Surrogate-model predictions

[ML-r²SCAN+rVV10] TiSe(10-10) [P6_3/mmc] with a TiAl3(001) [I4/mmm] overlayer: work of separation = 1.78 J/m²
[ML-r²SCAN+rVV10] Pm-3m HoRh(111) on P-3m1 PtTe2(0001): work of separation = 2.03 J/m²
[ML-r²SCAN+rVV10] Ni(001) in contact with Ta-terminated Ta2AlC(0001) (211 MAX type) (remark: this method has passed no lab check, and failed one on pairs that react): work of separation = 5.42 J/m²
[ML-r²SCAN+rVV10] MoSi2(110) [I4/mmm] with a Ba3SnO(100) [Pm-3m] overlayer: work of separation = 1.72 J/m²
[ML-r²SCAN+rVV10] Sb(0001) in contact with TiO2(101) (rutile structure) (remark: this method failed a lab check: a work of adhesion's change between two substrates): work of separation = 0.3 J/m²
[ML-r²SCAN+rVV10] Pm-3m NbIr3(110) on Cmcm YSi(111): work of separation = 4.24 J/m²
[ML-r²SCAN+rVV10] Pnma Ir2Si(100) on Cmc21 Sr2Nb2O7(010) (remark: this method failed a lab check: work of separation): work of separation = 0.93 J/m²
[ML-r²SCAN+rVV10] I4/mcm CoSn2(101) on Pnma P2O5(100) (remark: this method failed a lab check: work of separation): work of separation = 0.22 J/m²
[ML-r²SCAN+rVV10] NiMnSb(110) [F-43m] with a ScSe(100) [Fm-3m] overlayer: work of separation = 1.33 J/m²
[ML-r²SCAN+rVV10] Pmn21 AgCu2PS4(010) on Fm-3m PbS(111): work of separation = 0.31 J/m²
[ML-r²SCAN+rVV10] NbB2(11-20) [P6/mmm] with an Ag(100) [Fm-3m] overlayer: work of separation = 2.44 J/m²
[ML-r²SCAN+rVV10] V3B2(100) [P4/mbm] with an YMg(100) [Pm-3m] overlayer: work of separation = 3.2 J/m²
[ML-r²SCAN+rVV10] MoO2(10-1) [P2_1/c] with an YCu5(10-10) [P6/mmm] overlayer: work of separation = 2.73 J/m²
[ML-r²SCAN+rVV10] Rh(100) [Fm-3m] with a CuAl(001) [C2/m] overlayer: work of separation = 4.71 J/m²
[ML-r²SCAN+rVV10] LaInO3(110) [Pnma] with an Ag2SO4(001) [Fddd] overlayer: work of separation = 1.04 J/m²
[ML-r²SCAN+rVV10] P6/mmm YSi2(10-11) on Pnma Ni2Ge(100): work of separation = 2.44 J/m²
[ML-r²SCAN+rVV10] Pm-3m HfRu(110) on P63/mmc Hf(0001): work of separation = 4.2 J/m²
[ML-r²SCAN+rVV10] NbP(101) [I4_1md] with a LaB6(111) [Pm-3m] overlayer: work of separation = 1.82 J/m²
[ML-r²SCAN+rVV10] TaBO4(100) [I4_1/amd] with a Ti5Al2C3(0001) [R-3m] overlayer (remark: this method failed a lab check: work of separation): work of separation = 3.3 J/m²
[ML-r²SCAN+rVV10] MnTiO3(01-12) [R-3] with a BaI2(100) [Pnma] overlayer: work of separation = 0.5 J/m²
[ML-r²SCAN+rVV10] Ga2AsP(001) [P-4m2] [zincblende (100)] with a Ru(0001) [P6_3/mmc] overlayer (remark: this method failed a lab check: work of separation): work of separation = 2.7 J/m²
[ML-r²SCAN+rVV10] Al2Ge2O7(11-1) [C2/c] with an Ag2SeO4(001) [Fddd] overlayer: work of separation = 1.07 J/m²
[ML-r²SCAN+rVV10] FeAl3Si2(100) [Pbcn] with a Nb5Te4(110) [I4/m] overlayer: work of separation = 0.95 J/m²
[ML-r²SCAN+rVV10] Pm-3m PrCd(111) on Fm-3m Rh(111): work of separation = 3.77 J/m²